Approximate values from a learned model for materials that may not exist (not calculations):

Task: estimate the ML-r²SCAN result for La2HfZn5Co6Ni4 (P2/m).
Answer: elastic stiffness constant C44 46.5 GPa

Task: estimate the ML-r2SCAN+rVV10 result for Sr15TiO17 (Pmm2).
Answer: elastic stiffness constant C44 50.2 GPa

Q: What does ML-r²SCAN give for Sc4Si3B9 (Pm-3m)?
A: The elastic stiffness constant C44 is 115.5 GPa.

Task: estimate the ML-r²SCAN result for Ba3YB24 (P4/mmm).
Answer: elastic stiffness constant C44 85.1 GPa

Task: estimate the ML-r²SCAN result for Ba2CaHf2O7 (I4/mmm).
Answer: elastic stiffness constant C44 57.2 GPa

Task: estimate the ML-r2SCAN+rVV10 result for RbLaS2 (R-3m).
Answer: elastic stiffness constant C44 23.5 GPa

Q: What does ML-r²SCAN give for Sc8Nb2N (C2/m)?
A: The elastic stiffness constant C44 is 42.9 GPa.

Task: estimate the ML-r2SCAN+U result for Cd2V3O8 (C2/m).
Answer: elastic stiffness constant C44 55.6 GPa

Q: What does ML-r2SCAN+U give for SnBiO4 (Cm)?
A: The elastic stiffness constant C44 is 62.2 GPa.

Task: estimate the ML-r²SCAN result for CaSc2F8 (C2/m).
Answer: elastic stiffness constant C44 36.3 GPa

Task: estimate the ML-r²SCAN result for Ca2YZn9Fe3Ni3 (R3m).
Answer: elastic stiffness constant C44 36.6 GPa

Task: estimate the ML-r²SCAN result for ErTa4CoGe3 (Fmmm).
Answer: elastic stiffness constant C44 85.0 GPa

Q: What does ML-r²SCAN give for Sc2CoIr9Ru5 (R-3m)?
A: The elastic stiffness constant C44 is 140.2 GPa.

Task: estimate the ML-r2SCAN+rVV10 result for C8H12HgTe2S2 (C2/c).
Answer: elastic stiffness constant C44 7.0 GPa

Task: estimate the ML-r²SCAN result for ZrAu2Al2 (I4122).
Answer: elastic stiffness constant C44 55.4 GPa

Q: What does ML-r²SCAN give for lithium dihydrogen arsenate (P21/c)?
A: The elastic stiffness constant C44 is 19.2 GPa.